Estimates, from a fitted model

For each compound: ML-estimated relative permittivity; ML-estimated average atomic volume [Å³ per atom]; ML-estimated forbidden gap [electronvolts]; ML-estimated bulk modulus [GPa]; ML-estimated coefficient of linear thermal expansion [ppm/°C]
Ag2O3Zr = 18, 14.1, 2.65, 114, 9.2
O15Sb2Sr5Ta2 = 22, 13.5, 4.19, 140, 8.4
Sc2Se3 = 20, 24, 1.52, 56, 12.2
Er2NiO4 = 18, 11.9, 3.26, 158, 10.7
BiBrF7.84O0.16 = 8, 16.2, 3.76, 15.9, 29.7
B3Ca4GdSe10 = 12, 24, 2.38, 40.9, 12.6
BiF6Y = 20, 13.3, 5.32, 63, 18.4
TlZr0.02I0.98 = 26, 38, 2.57, 17.7, 33.4
Eu3O7V = 17, 13.6, 2.84, 132, 8.0
CuO3Ti = 19, 11.0, 2.52, 90, 7.8
Fm-3m KInO2 = 11, 14.3, 3.77, 99, 14.1
WO2.8F0.2 = 54, 13.3, 3.25, 120, 7.1
Ce3O12Pr4 = 24, 15.1, 3.33, 140, 9.0
LiO4SbZn = 10, 10.9, 3.78, 123, 11.9
NiS1.7Se0.3 = 13, 15.9, 0.36, 87, 11.8
RuTe0.076Se1.824 = 20, 17.7, 0.83, 150, 8.9
SrHf0.2Ti0.8O3 = 210, 12.2, 3.28, 164, 9.8
NaTa0.9Ru0.1O3 = 90, 12.1, 2.74, 156, 9.5
PbS2 = 63, 24, 1.08, 56, 15.9
NbNdO6Sr2 = 31, 14.6, 3.88, 131, 8.8
Ba2NbCoO6 = 23, 13.1, 1.84, 156, 9.4
Ba1.92Nd0.04Ce0.01Y0.03MgGe2O7 = 9, 16.1, 5.22, 85, 10.0
CoMoNi2O6 = 13, 10.4, 1.80, 152, 11.0
O3RhSc = 15, 10.4, 1.99, 212, 7.8
KS6TaW = 14, 25, 1.66, 20.9, 19.5
BaNb2O8Sn = 34, 14.8, 3.51, 82, 5.7
MgO9Ta2Y2 = 19, 12.2, 4.55, 159, 8.1
FeO11Ta4 = 30, 11.6, 2.32, 194, 4.4
GeO6PrTa = 28, 13.0, 4.20, 147, 5.9
Ga3LaO10Sr4 = 14, 15.2, 4.81, 99, 9.4
Sr0.4Ca3.6LaB3O10 = 11, 13.0, 6.21, 102, 7.6
Br2SnY2 = 15, 31, 0.68, 30.3, 18.8